Machine-learning estimates, not calculations

We ran ML-estimated r2SCAN+rVV10 on the GeO2(101) (rutile structure)–Sn(100) interface (remark: this method failed a lab check: a work of adhesion's change between two substrates) and found that its work of separation W_sep is 0.9 J m-2.

When TaNi3(010) (Pmmn)/Pd3S(110) (Cmcm) is calculated with ML-estimated r2SCAN+rVV10, the work of separation W_sep is 4.4 J m-2.

We ran ML-estimated r2SCAN+rVV10 on P-4m2 AlInP2(100) [zincblende (110)] on Cmcm BaCu4S3(011) and found that its work of separation W_sep is 1.2 J m-2.

When Ni3C(10-14) (R-3c)/HfRu(110) (Pm-3m) is calculated with ML-estimated r2SCAN+rVV10, the work of separation W_sep is 4.6 J m-2.

We ran ML-estimated r2SCAN+rVV10 on Ba3Nb2O8(0001) (R-3m)/InAs(110) (F-43m) and found that its work of separation W_sep is 0.3 J m-2.

We ran ML-estimated r2SCAN+rVV10 on the Ta2C(01−11) (anti-CdI2 structure)–Ce(111) interface (remark: this method has passed no lab check, and failed one on pairs that react) and found that its work of separation W_sep is 3.2 J m-2.

When ZrN(100) (Fm-3m)/Y2Si2O7(110) (C2/m) is calculated with ML-estimated r2SCAN+rVV10 (remark: this method failed a lab check: work of separation), the work of separation W_sep is 1.3 J m-2.

When Fd-3m LaRu2(111) on P213 PdGa(110) is calculated with ML-estimated r2SCAN+rVV10, the work of separation W_sep is 3 J m-2.

We ran ML-estimated r2SCAN+rVV10 on Mo3Si(100) (Pm-3n)/ScNbO4(110) (P2/c) (remark: this method failed a lab check: work of separation) and found that its work of separation W_sep is 1.9 J m-2.

We ran ML-estimated r2SCAN+rVV10 on P6/mmm SrPd5(10-10) on Fm-3m SrF2(110) (remark: this method failed a lab check: work of separation) and found that its work of separation W_sep is 0.6 J m-2.

We ran ML-estimated r2SCAN+rVV10 on Pnnm CrB4(101) on Pnma CaTiO3(010) (remark: this method failed a lab check: work of separation) and found that its work of separation W_sep is 1.7 J m-2.

We ran ML-estimated r2SCAN+rVV10 on Bi3Se4(0001) (R-3m)/GaP(110) (F-43m) (remark: this method failed a lab check: work of separation) and found that its work of separation W_sep is 0.7 J m-2.

We ran ML-estimated r2SCAN+rVV10 on Fm-3m Ir(111) on P4/mcc NbTe4(100) and found that its work of separation W_sep is 1.6 J m-2.

When C2/m Hf2Te(100) on Cmcm Fe3Al2Si4(010) is calculated with ML-estimated r2SCAN+rVV10, the work of separation W_sep is 2.5 J m-2.

We ran ML-estimated r2SCAN+rVV10 on YSi2(001) (I4_1/amd)/BaNb4O6(100) (P4/mmm) and found that its work of separation W_sep is 2.2 J m-2.

When the TiSi(110) (FeB structure)–Pb(111) interface is calculated with ML-estimated r2SCAN+rVV10 (remark: this method has passed no lab check, and failed one on pairs that react), the work of separation W_sep is 1.3 J m-2.

We ran ML-estimated r2SCAN+rVV10 on LaGa2(0001) (P6/mmm)/CdS(111)B (F-43m) (remark: this method failed a lab check: work of separation) and found that its work of separation W_sep is 2.5 J m-2.

We ran ML-estimated r2SCAN+rVV10 on BaZnOS(010) (Cmcm)/YCuS2(100) (Pnma) and found that its work of separation W_sep is 1.4 J m-2.

When LaB6(111) (Pm-3m)/HfTe3(001) (P2_1/m) is calculated with ML-estimated r2SCAN+rVV10, the work of separation W_sep is 0.7 J m-2.

We ran ML-estimated r2SCAN+rVV10 on Mo(110) (Im-3m)/W2C(010) (Pbcn) and found that its work of separation W_sep is 5.3 J m-2.

When Ag(100) (Fm-3m)/LiCl(100) (Fm-3m) is calculated with ML-estimated r2SCAN+rVV10 (remark: this method failed a lab check: work of separation), the work of separation W_sep is 0.4 J m-2.

When ScPt(111) (Pm-3m)/Hf2N2S(0001) (P-3m1) is calculated with ML-estimated r2SCAN+rVV10 (remark: this method failed a lab check: work of separation), the work of separation W_sep is 1.7 J m-2.

We ran ML-estimated r2SCAN+rVV10 on Pmc21 InGaN2(110) [wurtzite (10-10)] on Pmc21 AlInN2(110) [wurtzite (10-10)] and found that its work of separation W_sep is 3.8 J m-2.

When TiO2(101) (I4_1/amd)/LiTa3O8(110) (C2/c) is calculated with ML-estimated r2SCAN+rVV10, the work of separation W_sep is 0.4 J m-2.